Estimates for ideal, clean interfaces

crystal & functional & remark & interfacial work of separation [J/m²] \\
\hline
titanium nitride (100) [Fm-3m]/Cu2ZnSiTe4(103) [I-42m] & surrogate r2SCAN+rVV10 & this method failed a lab check: work of separation & 0.79 \\
Pnma LaCrO3(001) on I-42d ZnSiAs2(110) & surrogate r2SCAN+rVV10 & - & 1.73 \\
titanium monosilicide (110) [Pnma]/Sc4C3(110) [I-43d] & surrogate r2SCAN+rVV10 & this method failed a lab check: work of separation & 2.67 \\
gallium(111) [Cmce]/magnesium oxide (100) [Fm-3m] & surrogate r2SCAN+rVV10 & this method failed a lab check: work of separation & 0.56 \\
Fm-3m PbSe(110) on Pm-3m Na3OCl(100) & surrogate r2SCAN+rVV10 & - & 0.63 \\
dimolybdenum nitride (001) [I4_1/amd]/scandium trialuminide (100) [Pm-3m] & surrogate r2SCAN+rVV10 & - & 3.77 \\
HgIn(11-20) [R-3m]/zirconium(0001) [P6_3/mmc] & surrogate r2SCAN+rVV10 & - & 2.65 \\
aluminum fluoride (10-14) [R-3c]/scandium aluminate (100) [Pnma] & surrogate r2SCAN+rVV10 & - & 2.67 \\